Crystal & Space group & Theory & Spacing between the uppermost valence band and the next one of like spin [eV] \\
\hline
Y2NiSiO6 & P21 & ML-r²SCAN+U & 0.006 \\